Compound; Method; Remark; Result
a-La2O3-SiO2-Y2O3 (43.8 mol% SiO2 and 10.9 mol% Y2O3, balance La2O3); ML-HSE; a learned potential made the glass; estimated gap with tail states 5.33 eV
a-Si0.93Hf0.07O2; ML-HSE; a learned potential made the glass; estimated gap with tail states 6.26 eV
a-Si0.81Sr0.17Sc0.02O1.82; ML-HSE; a learned potential made the glass; estimated gap with tail states 5.53 eV
amorphous Ge20Si14S66; ML-r2SCAN+D3; a learned potential made the glass; estimated gap without tail states 2.49 eV
amorphous Si47Mg46Ti7 oxynitride with 9% N; ML-HSE; a learned potential made the glass; estimated gap with tail states 4.05 eV
a-Ga39Ge10Se32Te19; ML-r2SCAN+D3; a learned potential made the glass; estimated gap without tail states 1.63 eV
amorphous As48Si18Te34; ML-HSE; a learned potential made the glass; estimated gap without tail states 1.61 eV
a-Si0.51Al0.49OxNy (N/(N+O) = 0.39); ML-r²SCAN; a learned potential made the glass; estimated gap with tail states 3.43 eV